Estimates from a network trained on simulations for known or invented materials

monoclinic strontium selenite in P2_1/m, Na_Sr defect; ML-HSE06 (remark: further charges may be stable); acceptor ionization energy (1-/0): 0.49 eV
hexagonal barium oxide in P6_3mc, Au_Ba defect; ML-r2SCAN with HSE06 band edges (remark: further charges may be stable); acceptor ionization energy (1-/0): 1.40 eV
tetragonal Al2Sn(CoO3)2F2 in I4_1/amd, v_F defect; ML-HSE06 (remark: further charges may be stable); acceptor ionization energy (1-/0): 3.51 eV
CdCO3 in R-3c, O vacancy; ML-r2SCAN with HSE06 band edges (remark: further charges may be stable); acceptor ionization energy (1-/0): 4.46 eV
LiHf2N3 in Cmc21, interstitial N; ML-HSE06 (remark: further charges may be stable); acceptor ionization energy (1-/0): 1.68 eV
kesterite copper magnesium tin sulfide, v_Cu defect; ML-DD-RSH-CAM (remark: further charges may be stable); acceptor ionization energy (1-/0): 0.31 eV
monoclinic CdSi2O5 in C2, N_O defect; ML-r2SCAN with HSE06 band edges (remark: further charges may be stable); acceptor ionization energy (1-/0): 2.50 eV
MgCd7Se8 in F-43m, Se on Cd's site; ML-r2SCAN+rVV10 with HSE06 band edges (remark: further charges may be stable); acceptor ionization energy (1-/0): 1.66 eV